Machine-learning estimates, not calculations

* CuTe(001)/ZnCN2(110) interface: ML-predicted r²SCAN+rVV10 (remark: this method failed a lab check: work of separation) work of separation (WoS) 0.27 J m⁻²